Formula  Space group  Case  Theory  Remark  Result
amorphous (TiO2)0.684(La2O3)0.164(Al2O3)0.151  -  -  ML-r2SCAN meta-GGA  a learned potential made the glass  predicted E_g including tail states 3.27 eV
Cu3AgP8(010)  Pc  from the bulk band edges  ML-r2SCAN meta-GGA  -  ionization energy 5.02 eV
junction between CaSn0.5Ti0.5O3 and KTa0.5Sb0.5O3, coherently strained to (001)-oriented YInO3  -  -  an ML model of a dielectric-dependent hybrid+SOC  this method failed a lab check  conduction band lineup (second layer measured from the first layer) -0.17 eV
Mo4H6CoO6  P21/c  -  ML-r2SCAN+U+rVV10  -  hole effective mass 5.4 mₑ